Machine-learning estimates for materials that may not exist (not simulated directly)

When O7 S3 Si2 Tb4 (I41/amd) is calculated with ML-r2SCAN (remark: without LO-TO splitting), the highest Γ-point phonon frequency is 1029 1/cm. When Fm-3m LiCl(100) on I4/mmm Bi2O2Te(103) is calculated with ML-r²SCAN+rVV10 with HSE06 band edges, the valence band offset (LiCl relative to Bi2O2Te) is -2.86 eV. We ran ML-r2SCAN on La3 Mo2 O16 Os2 Sn1 (P2) and found that its electron band mass is 7.6 m₀. When In0.375Al0.625As/MgS0.125Se0.875 on In0.125Al0.875As(001) is calculated with ML-HSE06 with spin–orbit coupling (remark: this method failed a lab check), the conduction band offset (MgS0.125Se0.875 relative to In0.375Al0.625As) is 0.05 eV. When Ac3Hf4BiO14 (I-43m) is calculated with ML-r²SCANh (remark: without LO-TO splitting), the highest Γ-point phonon frequency is 748 1/cm. We ran ML-HSE06 on Te_As in As1 Ca1 S3 (P21/c) (remark: further charges may be stable) and found that its ε(+/0) − Ev is 1.93 eV. When the (102) surface of Pt5B3 (I4/mcm) is calculated with ML-RPBE, the Cl adsorption energy (RPBE) is -0.97 eV. We ran ML-r²SCAN+rVV10 on B2 Ba1 Hg2 La4 O24 Th6 (P-1) (remark: without LO-TO splitting) and found that its highest Γ-point phonon frequency is 1032 1/cm. When the (001) surface of BaMo2O7 (Cmc21) is calculated with ML-r2SCAN, the ionisation energy is 7.14 eV. When Ba vacancy migration in barium zirconium titanium oxide (Ba2ZrTiO6) (I4mm) (ion charge: 2, path: the easiest) is calculated with ML-HSE06 on a learned potential's paths, the migration barrier is 4.23 eV. We ran ML-HSE06 on V_N in ordered Ga0.25Al0.75N (Pmn21) (remark: further charges may be stable) and found that its ε(+/0) − Ev is 4.00 eV. When a Bi (0001)/RuSi (110) stack is calculated with ML-r²SCAN+rVV10 (remark: this method failed a lab check), the work of interfacial separation per unit area is 1.04 J m-2.